Rough figures, taken from calculations and perturbed at random

Formula; Symmetry; Case; Functional; Remark; Result
Hf0.5Zr0.5O2 in hafnia's polar orthorhombic form, with Hf and Zr in alternate (001) planes; -; La on Hf's site next to Ti on Hf's site; approximate HSE06; -; -2/-3 level relative to the VBM 5.17 eV
alpha-quartz SiO2; P3221; As atom occupying a Si site paired with Zr in place of one Si atom; approximate HSE06; the host may rearrange around As_Si–Zr_Si(-1); ε(+1/-1) referenced to the valence band edge 3.78 eV
wurtzite AlN; -; O on N's site next to Ti on Al's site; approximate HSE06; at or just beyond a band edge in HSE06; ε(-1/-2) referenced to the valence band edge 5.81 eV
monoclinic ZrO2; P21/c; nearest-neighbor pair of Y replacing a Zr atom and Sr at a Zr site; approximate HSE06; the host may rearrange around Sr_Zr–Y_Zr(-1); ε(-1/-3) referenced to the valence band edge 1.84 eV